formula  functional  result
I4/mmm Ba2PbO4(001) on Fd-3m C(111)  ML-r²SCAN+rVV10 with HSE06 band edges  valence band offset of Ba2PbO4 with respect to C 0.1 eV
film of trigonal SrMg2Sb2(0001) on cubic TiNiSn(110)  ML-r²SCAN+rVV10 with HSE06 band edges  valence band offset of SrMg2Sb2 with respect to TiNiSn -0.3 eV
film of rhombohedral Al2O3(01-12) on monoclinic HfZrO4(001) [ferroelectric hafnia (100)]  ML-r²SCAN+rVV10 with HSE06 band edges  valence band offset of Al2O3 with respect to HfZrO4 -0.3 eV
film of orthorhombic InPO4(010) on tetragonal MgSiAs2(100)  ML-r²SCAN+rVV10 with HSE06 band edges  valence band offset of InPO4 with respect to MgSiAs2 -2.9 eV
film of cubic RbCl(100) on rock-salt CdO(100)  ML-r²SCAN+rVV10 with HSE06 band edges  valence band offset of RbCl with respect to CdO -2.1 eV
film of orthorhombic Sr2Nb2O7(010) on hexagonal MgTe(11-20)  ML-r²SCAN+rVV10 with HSE06 band edges  valence band offset of Sr2Nb2O7 with respect to MgTe -2.9 eV
film of CdSb-type ZnAs(001) on β-Ba2TiO4(10-1)  ML-r²SCAN+rVV10 with HSE06 band edges  valence band offset of ZnAs with respect to Ba2TiO4 3.2 eV
film of cubic RbBr(110) on cubic Si(100)  ML-r²SCAN+rVV10 with HSE06 band edges  valence band offset of RbBr with respect to Si -3.3 eV